These calculated values have been blurred a little, so none is exact.

The approximate r2SCAN meta-GGA prediction for the segregation energy per defect of the Cu Σ17(530) GB (configuration 2) with interstitial O in position 1 is -1.06 eV.
For Pnnm InS(010) on P21/c Ba3P14(10-1), the W_sep at the approximate r²SCAN+rVV10 level of theory is about 0.84 J m-2.
Next is Co Σ3(111) GB + N_i (site 1, 2× cell), where approximate r²SCAN (Ansatz, mesh ang: 32) puts the segregation energy per defect at about -0.4 eV.
The entry for the GaP/Si(001) heterojunction with Sb replacing an interfacial Si atom (0.84×10¹⁴ per cm²) records the approximate r2SCAN meta-GGA dopant segregation energy (interface minus Si bulk) as about 0.1 eV.
Q: What is the approximate HSE06 hybrid DFT E_rel (Ge site, Si0.5Ge0.5 atomic layer 2, main interface site = 0) for the Si0.5Ge0.5/Si(110) heterostructure with an interfacial Ge or Si atom replaced by B (1.19×10¹⁴ per cm²) (remark: the alloy is an ordered stand-in)? A: about 0.00 eV.
With approximate r²SCAN+rVV10 with HSE06 band edges, the valence band lineup (ScTaO4 measured from ZrGeO4) for P2/c ScTaO4(010) on I41/a ZrGeO4(001) is about 0.12 eV.
If approximate r²SCAN with HSE06 band edges is used for NiAs2 on InGaP2(110) (remark: this method failed its lab check), the resulting ΦBn is 1.01 eV.
Note on Pm-3m VRh3(110) on P213 CoSi(110): W_sep with approximate r²SCAN+rVV10 is about 3.98 J m-2.
The approximate r²SCAN+rVV10 with HSE06 band edges data give the conduction band lineup (La2Zr2O7 measured from ZnSe) for a film of Fd-3m La2Zr2O7(110) on F-43m ZnSe(110) as 0.82 eV.
Approximate HSE06 + SOC | a GaSb/In0.75Al0.25As0.5625Sb0.4375 heterostructure (substrate: GaSb(001)) | conduction band lineup (In0.75Al0.25As0.5625Sb0.4375 measured from GaSb) | -0.37 eV
Note on the Si0.5Ge0.5/Si(111) heterostructure with an interfacial Ge or Si atom replaced by Sn (1.95×10¹⁴ per cm²) (remark: the alloy is an ordered stand-in): change in the band offsets of Si0.5Ge0.5 relative to Si with approximate r2SCAN meta-GGA is 0.00 eV.
The segregation energy per defect that approximate r²SCAN (Ansatz, on a learned potential's structure, mesh ang: 32) assigns to the C-decorated Σ9(221) GB of Rh (interstitial position 1) is about -0.32 eV.
As for a-Ni0.50Si0.50/Si interface model 3 with B_Si in plane 1 (site 1, 4 Si in the first shell), the change in electron Schottky barrier height with approximate r²SCAN (VASP, relaxed) comes out at about 0.12 eV.
Approximate r²SCAN+rVV10 with HSE06 band edges | a HfS3/WSSe van der Waals heterostructure (remark: this method failed a lab check: barrier for holes) | valence band lineup (WSSe measured from HfS3) | 1.4 eV
